Note: every value here is a machine-learned estimate of the named method's result; none was calculated or measured. Some random noise has been added.

In the case of the Ru_i defect in the interfacial region of HfIr3/Si(111) (remark: an idealized interface), the best-site segregation energy (interface minus semiconductor interior) from estimated r2SCAN is -2.01 eV.
If you need the segregation energy (energy change on moving the dopant from inside the semiconductor to its most stable interface site) for one Ti atom in an interstitial position at the plane of contact between Ir (fcc) and Si(001) (remark: an idealized interface), estimated r2SCAN gives about -1.95 eV.
For Ag at an interstitial site at the junction of Rh2Sn and Si(111) (remark: an idealized interface), the segregation energy (negative when the best interface site is more stable than a site inside the semiconductor) at the estimated r2SCAN level of theory is -2.3 eV.
At the estimated r2SCAN level, the bulk-to-interface transfer energy (dopant energy at the best interface site minus that in the semiconductor) for the Zr5Ge3/Si(001) heterointerface hosting Mn at an interstitial site (remark: an idealized interface) is -2.5 eV.
Here the dopant segregation energy (best interface site relative to the semiconductor interior, negative if the interface is preferred) for substitutional N on the Si site where Pb (fcc) meets Si(001) (remark: an idealized interface) is given by estimated r2SCAN as -1.8 eV.
Within estimated r2SCAN, the segregation energy (energy change on moving the dopant from inside the semiconductor to its most stable interface site) for a single C atom replacing Si at the junction of WB (relaxed from COD 9008954) and Si(110) (remark: an idealized interface) comes to -0.4 eV.
The short answer is that the estimated r2SCAN segregation energy (negative when the best interface site is more stable than a site inside the semiconductor) for the YSn3 (relaxed from COD 4343790)/SiGe(001) interface with an extra Ta atom between lattice sites (remark: an idealized interface) is about -1.77 eV.
For an interstitial Co atom at the plane of contact between ZrSi2 and Ge(111) (remark: an idealized interface), the dopant segregation energy expected from estimated r2SCAN is -2.0 eV.
For Zr at an interstitial site in the interfacial region of NbCo2Ga (relaxed from COD 1524143)/Si(001) (remark: an idealized interface), the estimated r2SCAN bulk-to-interface segregation energy is about -4.33 eV.
In estimated r2SCAN, the interfacial segregation energy (energy at the preferred interface site, taking the semiconductor interior as zero) associated with a single Mn interstitial at the buried interface of Li (bcc)-covered Si(001) (remark: an idealized interface) is -1.15 eV.
The energy of segregation (dopant at the optimal interface site minus dopant in the semiconductor) for one Au atom in an interstitial position at the plane of contact between Hf3Si2 (U3Si2 type) and Si(001) (remark: an idealized interface), according to estimated r2SCAN, is -2.0 eV.
The short answer is that the estimated r2SCAN segregation energy per atom (most stable interface position minus a position inside the semiconductor) for one F atom in an interstitial position sitting between the Ba (bcc) film and the SiGe(110) surface (remark: an idealized interface) is -3.55 eV.
If you need the energy of segregation (dopant at the optimal interface site minus dopant in the semiconductor) for a single vanadium interstitial in the interfacial region of HfN/Si(111) (remark: an idealized interface), estimated r2SCAN gives about -1.7 eV.
The estimated r2SCAN functional places the segregation energy for the amorphous Al2O3/Si3Ge(001) interface with Te on a host lattice site (remark: an idealized interface; a learned potential made the glass) at -1.7 eV.
With exchange and correlation described by estimated r2SCAN, the minimum segregation energy (interface minus semiconductor interior, at the most favourable site) for RuO2 (rutile type) on Si(110) with an interstitial Cl atom at the interface (remark: an idealized interface) is -4.6 eV.
In the estimated r2SCAN description of the Zn_Si substitutional defect at the buried interface of Zr5Si3-covered Si(111) (remark: an idealized interface), the segregation energy (energy change on moving the dopant from inside the semiconductor to its most stable interface site) is -1.2 eV.
